Values estimated by a neural network for materials that may not exist:

crystal; space group; system; method; γ_surf [J m-2]
Al₂NaO₃; Immm; (011)-oriented surface; ML-r2SCAN+rVV10; 1.12
BaGe₄Se₅; Immm; (010)-oriented surface; ML-r2SCAN+rVV10; 0.29